# Machine-learning estimates for materials that may not exist

At the ML-r2SCAN+U level, Mn2Ga(PO4)3 in C2/c shows a hole effective mass m_h* of 4.5 m_e.
At the ML-r²SCAN level, Ca2Sc3Al3CuAu in P31m shows a resistivity ρ at 300 K of 71 μΩ·cm.
At the ML-r2SCAN+U+rVV10 level, Cs2NaTi4Ag6Cl9 in C2/m (remark: without LO-TO splitting) shows a highest Γ-point phonon frequency of 331 cm-1.
At the ML-r²SCAN level, DyTi3 in R-3m shows a bulk modulus B of 76 GPa.
At the ML-r²SCAN level, SbPtGa6 in P4/mmm shows a G-modulus of 22.0 GPa.
According to ML-r2SCAN+rVV10, ScPdSb (100) on a ZnTe (100) substrate, lattice match 2 (remark: this method failed a lab check) has a work per unit area to separate the interface into two free surfaces of 1.38 J/m².
According to ML-r2SCAN+rVV10 with HSE06 band edges, Nb2AlC (0001) deposited on Te (10-10) (remark: this method failed a lab check) has a Schottky barrier to the conduction band of 0.33 eV.
At the ML-r2SCAN+rVV10 with HSE06 band edges level, GaBO3 (10-14) on top of AgCuS (110), lattice match 2 shows a valence band lineup (film measured from the substrate) of -4.22 eV.